crystal	space group	case	theory	remark	result
monoclinic ZnAgPO₄	P2₁	Al dopant on a Zn site	ML-HSE06	further charges may be stable	transition level ε(+1/0) measured from the VBM 3.45 eV
Be2Al3BS8	P-4	interstitial Be, in the growth that favours it most	ML-r2SCAN with HSE06 band edges	further charges may be stable	formation energy for EF in the middle of the band gap 1.95 eV
monoclinic ZnSr₂AsN	P2₁/m	-	ML-r2SCAN+rVV10	-	heat of formation -1.00 eV atom⁻¹
orthorhombic cadmium magnesium oxide Cd₃MgO₄	Pmn2₁	-	ML-G0W0 with spin-orbit coupling	-	estimated energy gap 2.03 eV
CsSi3BP4	Cc	-	ML-HSE06	-	estimated energy gap 2.11 eV
monoclinic PbZnMgSrS₄	Pm	-	ML-r2SCAN+rVV10	-	mean κ_lat at 300 K with no phonon–isotope scattering (r2SCAN phonon BTE) 1.35 W m-1 K-1
chromium in copper at 400 K	-	-	ML-r²SCAN	-	free energy of solute segregation to grain boundaries -0.32 eV
tetragonal potassium barium uranium sulfide KBaUS₄	I4mm	-	ML-HSE06	-	estimated energy gap 2.18 eV